Output of a DFT surrogate for known or invented materials (not simulated directly).

Calculations on S on Ge's site in Ca2MgGeS4 in P3m1 (in the growth that favours it most) with ML-r2SCAN with HSE06 band edges (remark: further charges may be stable) yield a ΔH_f (E_F = E_VBM + E_g/2) of 1.55 eV.